{"compound": "Th₂TiAg₆Po₄Cl₁₆", "space_group": "C2/m", "method": "ML-r²SCAN+rVV10", "estimated energy band gap [eV]": 0.7}
{"compound": "La0.5Bi0.5Al0.25Sc0.75O3/SrSnO3 on LaScO3(001)", "method": "an ML model of a dielectric-dependent hybrid with spin–orbit coupling", "remark": "this method failed a lab check", "hole barrier from the first layer into the second layer [eV]": 1.3}
{"compound": "BiGdCuTiO₆", "space_group": "P2₁", "method": "ML-hybrid DFT (HSE06)", "static dielectric constant ε0": 43}
{"compound": "film of hexagonal Sr₃GaN₃(0001) on half-Heusler LiAlGe(110)", "method": "ML-r²SCAN+rVV10 with HSE06 band edges", "hole barrier from the film into the substrate [eV]": -1.8}